molybdenum oxytetrafluoride (space group I4, No. 79) was studied in ML-DFT (r2SCAN), where its electron band mass equals 10 m₀.
Within ML-DFT (r2SCAN), amorphous SiO2/HfO2 with an oxide layer of 75% Gd and 25% Ho (remark: a learned potential made the glass; this method failed a lab check; the HfO2 is largely crystalline) is found to have a V_th shift of -0.42 V.
melt-quenched amorphous Si0.77Al0.13Y0.1O1.641N0.162 was studied in an ML model of a learned potential, where its specific mass equals 2.6 g cm⁻³.
yttrium cobalt nickel boride (YCoNi2B2) (space group I-4, No. 82) was studied in ML-DFT (r2SCAN), where its E_form equals -0.5 eV/atom.
Within ML-DFT (r2SCAN), Sr2CaGeO7 (space group P21) is found to have an ε(0) of 10.
Within ML-r2SCAN+rVV10, Pnma YF3(101) on R-3m TlErS2(0001) (remark: this method failed a lab check) is found to have a work of interfacial separation of 0.3 J m⁻².
Interstitial H in Ba2MgWO6 (space group Fm-3m) was studied in ML-r2SCAN with HSE06 band edges (remark: further charges may be stable), where its E(+/0) - E_VBM equals 3.7 eV.
The (001) facet of ZnB2Se4 (space group I-4, No. 82) was studied in ML-DFT (r2SCAN), where its γ_surf equals 0.5 J m⁻².
Within ML-DFT (r2SCAN), a dilute Mn solute in fcc gold is found to have an E_sol relative to the pure solute element of -0.9 eV.
LaCu3Zn2 intermetallic (space group Cmmm, No. 65) was studied in ML-DFT (r2SCAN), where its estimated band gap E_g equals 0.0 eV.
Within ML-DFT (r2SCAN), Na2GeMoO6 (space group P-31c, No. 163) is found to have a hole effective mass m_h* of 7 m₀.
Within ML-DFT (r2SCAN), strontium calcium scandium silicide (Sr8Ca2Sc4Si7) (space group P42, No. 77) is found to have an intraband plasma frequency of 0.8 eV.
Within ML-DFT (r2SCAN), a NiW/a-ZrO2 stack (remark: a learned potential made the glass; this method failed a lab check) is found to have an EWF of 4.2 eV.
yttrium molybdenum fluoride (YMoF7) (space group P21/c, No. 14) was studied in ML-DFT (r2SCAN), where its hole effective mass m_h* equals 23 m₀.
Within ML-r2SCAN with HSE06's shift, AlSrHfSiOx glass (Al:Sr:Hf:Si = 58:28:8:6) (remark: a learned potential made the glass; this method failed a lab check) is found to have an estimated Tauc gap energy E_T of 5.6 eV.
In0.1875Al0.8125As/In0.0625Ga0.9375P0.6875Sb0.3125 on GaAs(001) was studied in ML-HSE06 + spin-orbit coupling (remark: this method failed a lab check), where its VBO (In0.1875Al0.8125As relative to In0.0625Ga0.9375P0.6875Sb0.3125) equals -0.6 eV.
Within ML-r2SCAN+U, KCo(SeO4)2 (space group P-1) is found to have an electron band mass of 13 m₀.
Within ML-r2SCAN+rVV10, Fd-3m TiW(100) [bcc (100)] on F-43m BeS(100), fit 2 (remark: this method failed a lab check) is found to have a work of interfacial separation of 2.4 J m⁻².
A dilute Ga solute in Ag (space group Fm-3m) was studied in ML-DFT (r2SCAN), where its E_sol relative to the pure solute element equals 0.0 eV.
Within ML-DFT (r2SCAN), colquiriite-type CoCaLiF6 is found to have a r2SCAN-calculated ε_inf of 2.4.
amorphous In56Sn23Ge16Si5 oxide was studied in ML-r2SCAN+rVV10 (remark: a learned potential made the glass), where its gravimetric density equals 6.2 g cm⁻³.
IrMo on amorphous Al2O3 was studied in ML-DFT (r2SCAN) (remark: a learned potential made the glass; this method failed a lab check), where its EWF equals 4.4 eV.
an Er3Si5/Ga2AsSb(001) stack was studied in ML-DFT (r2SCAN), where its interfacial energy per unit area (γ_int) equals 0.2 J m⁻².
Within ML-r2SCAN with HSE06 band edges, an Ag3Sb/InAs(001) stack (remark: this method failed a lab check) is found to have an electron Schottky barrier of -0.3 eV.